Estimates, from a fitted model

In addition, the ML-estimated ionization potential I_p of cubic tin arsenide Sn3As4 [#227] is 5.61 electronvolts.